Machine-learning estimates for materials that may not exist (not calculations)

[ML-r²SCAN+rVV10 with HSE06 band edges] C₆H₅K₂NaO₇ (P1̄), substitutional S impurity at the O site (remark: further charges may be stable): transition level above valence band (+1/0) = 0.96 eV
[ML-r²SCAN with HSE06 band edges] Ca₄Al₂Si₂O₁₁ (C2), substitutional B impurity at the Si site (remark: further charges may be stable): transition level above valence band (+1/0) = 0.61 eV